Estimates from a network trained on simulations for real and hypothetical materials

melt-quenched amorphous B–Al–O–N (42.8 at.% B, 1.3 at.% Al, 35.2 at.% O and 20.7 at.% N) was studied in ML-r2SCAN+rVV10 (remark: a learned potential made the glass), where its E equals 72 GPa. amorphous SiO2/HfO2 with an oxide layer of Ac, at 3.6×10¹⁴ cations/cm² was studied in ML-r2SCAN (remark: a learned potential made the glass; this method failed a lab check; the HfO2 is largely crystalline), where its ΔVT equals -0.599 V. Within ML-r2SCAN, MgZnO₂ (space group R-3m) is found to have a clamped-ion dielectric permittivity ε(∞) of 3.73. Within ML-HSE06 + spin-orbit coupling, the Si₁₋ₓGeₓ (x = 0.8125)/Si₀.₇₁₈₇₅Ge₀.₁₈₇₅Sn₀.₀₉₃₇₅ heterojunction (substrate: Ge(001)) (remark: this method failed a lab check) is found to have a band offset CBM(Si₀.₇₁₈₇₅Ge₀.₁₈₇₅Sn₀.₀₉₃₇₅) − CBM(Si₀.₁₈₇₅Ge₀.₈₁₂₅) of -0.40 eV.